Estimates for ideal, clean interfaces

We ran ML-r2SCAN+rVV10 on hcp erbium(0001) on hexagonal Ta$_3$AlC$_2$(0001) and found that its interface separation energy is 3.76 J m-2.
We ran ML-r2SCAN+rVV10 on P42/nmc ZrO2(001) on Pnma CaH2(001) and found that its interface separation energy is 1.09 J m-2.
When C15 YRh$_2$(110) on α-CdP$_2$(100) is calculated with ML-r2SCAN+rVV10 (remark: this method failed a lab check: work of separation), the interface separation energy is 2.53 J m-2.
When Rh(001) on B-ended MoB2(0001) (rhombohedral MoB2 structure) is calculated with ML-r2SCAN+rVV10 (remark: this method has passed no lab check, and failed one on pairs that react), the work of interfacial separation per unit area is 5.15 J m-2.
When P4/mbm Nb3Si2(100) on Pnnm Zr2Se(100) is calculated with ML-r2SCAN+rVV10, the interface separation energy is 2.3 J m-2.
We ran ML-r2SCAN+rVV10 on hexagonal cobalt(10-10) on hafnium oxide (010) (Pbca) (remark: this method failed a lab check: work of separation) and found that its interface separation energy is 1.76 J m-2.
When rutile iridium oxide (100) on rhombohedral LiRhO$_2$(10-14) is calculated with ML-r2SCAN+rVV10 (remark: this method failed a lab check: work of separation), the interface separation energy is 2.41 J m-2.
When rhombohedral Ba$_3$Nb$_2$O$_8$(0001) on tetragonal actinium oxybromide (001) is calculated with ML-r2SCAN+rVV10, the interface separation energy is 0.15 J m-2.